1. Tl(0001) on SrF2(110) (fluorite structure): ML-r²SCAN+rVV10 (remark: this method failed a lab check) interfacial work of separation 0.3 J m-2
2. Mg8 Sc2 Se3 Te8 (space group P6$_{3}$/mcm, #193), Te antisite on the Mg site: ML-HSE (remark: further charges may be stable) donor level (1+/0) above E$_{v}$ 0.4 eV
3. amorphous Si76Al24 oxynitride with 60% N: ML-r²SCAN+rVV10 (remark: a learned potential made the glass) ρ 2.9 g/cc
4. Hf6Al6Co2Ni9Rh7 (space group P1): ML-r²SCAN modulus of elasticity in shear 79 GPa
5. amorphous As31Te49Se20: an ML model of a learned potential ρ 5.1 g/cc
6. interface between RhPb$_{2}$ and GaSb(110): ML-r²SCAN γ$_{int}$ 0.4 J m-2
7. CuPd2O2 (space group P2/m): ML-r²SCAN plasma frequency ω$_{p}$ 2.5 eV
8. F6 O6 Ru3 Ta1 (space group I$\bar{4}$2m, #121): ML-r²SCAN plasma frequency ω$_{p}$ 1.8 eV
9. Ga$_{0.875}$In$_{0.125}$P/Cd$_{0.375}$Zn$_{0.625}$S, (001) orientation, at the in-plane lattice constant of GaAs$_{0.25}$P$_{0.75}$: ML-HSE06+SOC (remark: this method failed a lab check) valence band offset ΔE$_{v}$ (positive if lower in Zn$_{0.625}$Cd$_{0.375}$S) 1.0 eV
10. bilayer CdScGaS$_{4}$: ML-r²SCAN+rVV10 (remark: this method failed a lab check) work of adhesion 0.34 J m-2
11. Ca3 F8 In2 (space group C2/m, #12): ML-r²SCAN+rVV10 (remark: without LO-TO splitting) top zone-centre optical mode 414 cm^-1
12. Gd2Dy2Pb3O12 (space group P21/c): ML-r²SCAN modulus of elasticity in shear 62 GPa
13. Cs2KScBr6 (space group Fm-3m): ML-r²SCAN bulk modulus 18 GPa
14. Ba2AlTaO6 (space group P-3m1), interstitial Ag: an ML model of the study of a defect (r²SCAN, against HSE06's band edges, with one trapped carrier's self-interaction removed) (remark: further charges may be stable) defect formation energy at mid-gap under the most favorable growth conditions 5.2 eV
15. La3SiF13 (space group I4/mmm): ML-r²SCAN+rVV10 electron effective mass m* 25 m_e
16. ScBO3 (space group R-3c), F on O's site: ML-r²SCAN with HSE06 band edges (remark: further charges may be stable) donor level (1+/0) above E$_{v}$ 5.5 eV
17. Bi(0001) on LaAlO3(10−10) (rhombohedral perovskite structure): ML-r²SCAN+rVV10 (remark: this method failed a lab check) interfacial work of separation 0.3 J m-2
18. GaSb$_{0.375}$As$_{0.625}$/Ge$_{0.96875}$Si$_{0.03125}$, (001) orientation, at the in-plane lattice constant of BiP: ML-HSE06+SOC (remark: this method failed a lab check) conduction band offset ΔE$_{c}$ (positive if lower in GaAs$_{0.625}$Sb$_{0.375}$) -0.1 eV
19. Co1 Cu2 Pd1 (space group P$\bar{6}$m2, #187): ML-r²SCAN bulk modulus 177 GPa
20. Ge$_{10}$Sb$_{31}$Te$_{59}$ glass (at.%): ML-r²SCAN+rVV10 (remark: a learned potential made the glass) ρ 5.8 g/cc
21. Pd3 S2 Te2 (space group I2$_{1}$3, #199): ML-HSE estimated band gap 0.0 eV
22. Br11 Ce1 In3 La1 Pu1 (space group P2$_{1}$/m, #11): ML-HSE06, on the structure from r²SCAN+U+rVV10 optical dielectric constant ε$_{∞}$ calculated with HSE06 4.1
23. Cd1 Pt2 Se2 Te1 (space group P3$_{2}$21, #154): ML-r²SCAN high-frequency dielectric constant ε$_{∞}$ (r2SCAN) 22
24. Sc$_{2}$Si$_{2}$O$_{7}$ (scandium disilicate) (space group Fd$\bar{3}$m, #227), substitutional Mg impurity at the Sc site, Δμ at the growth limit of lowest defect ΔH$_{f}$: ML-r²SCAN with HSE06 band edges (remark: further charges may be stable) defect formation energy at mid-gap -0.6 eV
25. Hf (hafnium) (space group P6$_{3}$/mmc, #194), dilute solid solution of chromium: ML-r²SCAN E$_{sol}$ relative to the pure solute element 0.8 eV
26. Pt8S2Se (space group C2/m): ML-HSE estimated band gap 0.0 eV
27. Ag3 Cs1 Te2 (space group C2/m, #12), (001) surface plane, from the bulk band edges: ML-HSE ionization energy 2.7 eV
28. ordered LaSn$_{0.5}$Si$_{0.5}$ (space group Amm2, #38): ML-r²SCAN plasma frequency ω$_{p}$ 2.8 eV
29. Mg2CdAs2 (space group Ibca): ML-r²SCAN hole mass 0.6 m_e
30. Cu2BeSiS4 (space group Pc): ML-r²SCAN+rVV10 (remark: without LO-TO splitting) top zone-centre optical mode 587 cm^-1
31. Ga1 H4 Na3 (space group Pmn2$_{1}$, #31): ML-r²SCAN hole mass 1.1 m_e
32. amorphous Ta86Si14 oxide: ML-r²SCAN+rVV10 (remark: a learned potential made the glass) modulus of elasticity in tension 87 GPa